Machine-learning estimates, not calculations

{"formula": "α-quartz GeO2", "sg": "P3121", "case": "magnesium-for-germanium substitution adjacent to an indium-for-germanium substitution", "xc": "ML-estimated HSE", "remark": "shallow levels aren't counted", "(-/0) defect level above the top of the valence band [eV]": 1.87}
{"formula": "hexagonal La2O3", "sg": "P-3m1", "case": "Ag on La's site next to B on La's site", "xc": "ML-HSE", "binding energy for Ag_La′ + B_La^× -> (Ag_La–B_La)′ (energy cost of separating the pair) [eV]": 0.53}